Na4Cr2O8·3H2O (Fdd2) by ML-r²SCAN => hole effective mass mh* 25 m₀
Rb6Na5Tl5Br16 (P21/c) by ML-r2SCAN+rVV10 => hole effective mass mh* 2.6 m₀
Ba4MnHgF12 (C2/m) by ML-r2SCAN+U => hole effective mass mh* 21 m₀
ZnGe2VO6 (P21/c) by ML-r2SCAN+U => hole effective mass mh* 19 m₀
Li2Si2O5 (lithium disilicate) (Ccc2) by ML-r²SCAN => hole effective mass mh* 7 m₀
Ca3Zn2F8 (C2/m) by ML-r²SCAN => hole effective mass mh* 5 m₀
Cs3KTc2O8 (C2/m) by ML-r²SCAN => hole effective mass mh* 12 m₀
Cs2Ca2SbP (P4mm) by ML-r2SCAN+rVV10 => hole effective mass mh* 2.3 m₀
Na3ZrRh3Se8 (P63mc) by ML-r²SCAN => hole effective mass mh* 2.1 m₀
AcTiTaO6 (Pnma) by ML-r²SCAN => hole effective mass mh* 2.9 m₀
Rb2SrCaBr6 (Fm-3m) by ML-r2SCAN+rVV10 => hole effective mass mh* 2.0 m₀
Ni2W2SiO10 (Cc) by ML-r2SCAN+U => hole effective mass mh* 5 m₀